{"compound": "orthorhombic Sr2ZnAu6Pd", "space_group": "Pmmm", "method": "ML-r2SCAN", "optical reflectivity R at 633 nm [%]": 56.0}
{"compound": "orthorhombic Sc2Au17", "space_group": "C222_1", "method": "ML-r2SCAN", "optical reflectivity R at 633 nm [%]": 65.3}
{"compound": "C16H8Br4I3Te12", "space_group": "P-1", "method": "ML-r2SCAN+rVV10", "optical reflectivity R at 633 nm [%]": 22.4}
{"compound": "rhombohedral Sr2Pt4AgS3", "space_group": "R-3m", "method": "ML-r2SCAN", "optical reflectivity R at 633 nm [%]": 41.0}
{"compound": "YVNiP2", "space_group": "I-4m2", "method": "ML-r2SCAN", "optical reflectivity R at 633 nm [%]": 49.3}
{"compound": "Sc6Ga3Cu2W3", "space_group": "C2/m", "method": "ML-r2SCAN", "optical reflectivity R at 633 nm [%]": 53.3}
{"compound": "Sc2Ir3Li3", "space_group": "Pmmm", "method": "ML-r2SCAN", "optical reflectivity R at 633 nm [%]": 63.4}
{"compound": "tetragonal YbInAg3Au8", "space_group": "P4/mmm", "method": "ML-r2SCAN", "optical reflectivity R at 633 nm [%]": 79.3}
{"compound": "AlCrPt2", "space_group": "P4/mmm", "method": "ML-r2SCAN", "optical reflectivity R at 633 nm [%]": 58.9}
{"compound": "LaPdAuIr", "space_group": "R3m", "method": "ML-r2SCAN", "optical reflectivity R at 633 nm [%]": 54.3}
{"compound": "Ca2Ir3PtSi4", "space_group": "P-4m2", "method": "ML-r2SCAN", "optical reflectivity R at 633 nm [%]": 63.7}
{"compound": "tetragonal Nb3Pd2RuRh6", "space_group": "P4/mmm", "method": "ML-r2SCAN", "optical reflectivity R at 633 nm [%]": 65.7}